| formula | space group | theory | result |
|---|---|---|---|
| AgCuS (010) on 4H SiC (10-10) | - | ML-r2SCAN+rVV10 with HSE06 band edges | Ec(AgCuS) - Ec(SiC) -0.87 eV |
| Zr6GaCd2 | I4/m | ML-r²SCAN | C_abs/V of a small sphere in water (700–1350 nm) 4.79 μm²/μm³ |